Q: What does ML-r²SCAN+rVV10 with HSE06 band edges give for monolayer TiS3 supported on Pb(100) (remark: this method failed a lab check)?
A: The electron barrier height is 0.2 eV.

Q: What does ML-r²SCAN give for the (10-10) facet of barium phosphide (Ba6P) (space group P-31m)?
A: The work function is 2.2 eV.

Task: estimate the ML-r²SCAN and r²SCAN+rVV10 result for K3AsS4 (potassium tetrathioarsenate) (space group Pnma).
Answer: ε_s 7

Task: estimate the ML-r²SCAN+rVV10 result for amorphous Si85Mg15 oxynitride with 29% N (remark: a learned potential made the glass).
Answer: formation energy per atom -2.3 eV atom⁻¹

Q: What does ML-r²SCAN give for intermetallic Pd2GaAl4 (space group R-3m)?
A: The rigidity modulus is 39 GPa.

Q: What does ML-r²SCAN give for intermetallic SrSc2Zn3 (space group P4/mmm)?
A: The formation energy from the elements is -0.3 eV atom⁻¹.

Q: What does ML-r²SCAN+rVV10 give for Cs2AsSi2 (space group Fmmm)?
A: The formation energy from the elements is -0.3 eV atom⁻¹.

Task: estimate the ML-r²SCAN+D4 result for the (10-10) facet of In (indium metal) (space group P6_3/mmc).
Answer: work function 4.0 eV

Task: estimate the ML-r²SCAN+rVV10 with HSE06 band edges result for Sb(0001) on a LiYF4(112) (scheelite structure) substrate.
Answer: electron barrier height 4.3 eV

Task: estimate the ML-r²SCANh result for Al16Zn7Sn8HgP32 (space group P-31c).
Answer: ion-clamped dielectric constant 9

Task: estimate the ML-r²SCAN+rVV10 result for Ba3SrCa2Mg3P6 (space group Cmc21) (at 300 K).
Answer: κ_lat without phonon-isotope scattering 2.3 W m⁻¹ K⁻¹

Q: What does ML-r²SCAN give for InMgAsS (011) (space group Pmn2_1)?
A: The E_vac − E_VBM is 5.5 eV.

Task: estimate the ML-r²SCAN+rVV10 with HSE06 band edges result for the N_Se defect in GaAl3P4Se12 (space group P-31m) (remark: further charges may be stable).
Answer: (0/-1) level relative to the valence band maximum 0.4 eV

Q: What does ML-r²SCAN give for the LaGe/SiGe(110) interface?
A: The interfacial energy σ is 0.5 J m-2.

Q: What does ML-r²SCAN give for amorphous Hf82Fe14Ta4 oxide (remark: a learned potential made the glass)?
A: The static k value is 19.

Task: estimate the ML-r²SCAN result for Sr5Ga4P6Rh7 (space group P-3m1).
Answer: formation energy from the elements -0.9 eV atom⁻¹

Q: What does ML-r²SCAN give for Ta0.74Hf0.15Sc0.11O2.31 glass (remark: a learned potential made the glass)?
A: The static k value is 19.

Q: What does ML-HSE06 give for Ge0.45Si0.12Se0.43 glass (remark: a learned potential made the glass)?
A: The estimated bandgap without tail states is 1.7 eV.

Task: estimate the ML-r²SCAN result for CaMg5As4 (space group P-3m1) (remark: without LO-TO splitting).
Answer: top zone-centre optical mode 297 cm^-1

Task: estimate the ML model of a dielectric-dependent hybrid+SOC result for the interface of PbZrO3 with PbZrxTi1−xO3 (x = 0.25), pseudomorphic on KTaO3(001) (remark: this method failed a lab check).
Answer: ΔE_v (first layer relative to the second layer) -0.1 eV

Task: estimate the ML-r²SCAN+rVV10 result for two-layer Li2Pt(OH)6 (remark: this method failed a lab check).
Answer: separation work 0.72 J m-2

Q: What does ML-r²SCAN give for the neutral V_Zr defect in ZrC (zirconium(IV) carbide) (space group Fm-3m) (Zr-rich)?
A: The defect formation enthalpy ΔH_f is 8.8 eV.

Task: estimate the ML-r²SCAN+rVV10 result for Fm-3m PtSn2(110) on P63/mmc WS2(0001) (remark: this method failed a lab check).
Answer: interface separation energy 0.3 J m-2

Q: What does ML-r²SCAN+U give for gallium manganese osmium oxide (GaMnOsO6) (space group P4_2nm) (remark: without LO-TO splitting)?
A: The top zone-centre optical mode is 806 cm^-1.

Task: estimate the ML-r²SCAN+rVV10 with HSE06 band edges result for monolayer α-In2Se3 (octahedral In down) on Sn(100) (remark: this method failed a lab check).
Answer: electron barrier height -0.5 eV

Task: estimate the ML-r²SCAN with HSE06 band edges result for Pt on Bi's site in BiCuW2O8 (space group P-1) (in the growth that favours it most) (remark: further charges may be stable).
Answer: ΔH_f (E_F = E_VBM + E_g/2) 0.8 eV

Task: estimate the ML-RPBE result for intermetallic CoRhPd (001) (space group I4mm).
Answer: ΔE_CO* (RPBE) -1.2 eV

Task: estimate the ML-r²SCAN result for the (111) surface of Zn2Ga6Sn (space group C2/m).
Answer: work function 4.1 eV

Task: estimate the ML-r²SCAN result for silver copper iodide (AgCu4I5) (space group I-4) (remark: without LO-TO splitting).
Answer: top zone-centre optical mode 152 cm^-1

Q: What does ML-r²SCAN+rVV10 give for the cubic TaIr3(100)/columbite-type MgNb2O6(110) interface (remark: this method failed a lab check)?
A: The interface separation energy is 2.1 J m-2.

Q: What does ML-HSE06 with spin-orbit coupling where it matters, averaged at 300 K, over all directions give for AlZnMg6PTe7 (space group C2/c) (carriers: holes)?
A: The direction-averaged hole mass from HSE06 is 1.0 mₑ.

Task: estimate the ML-r²SCAN+rVV10 with HSE06 band edges result for a face-centered cubic Pt(100)/body-centered cubic Ag3PO4(110) Schottky contact (remark: this method failed a lab check).
Answer: electron barrier height 0.7 eV